formula  theory  remark  predicted optical gap E_opt from Tauc extrapolation [eV]
melt-quenched amorphous 96Al2O3–4Ta2O5 (mol%)  ML-r2SCAN with HSE06's shift  a learned potential made the glass; this method failed a lab check  5.54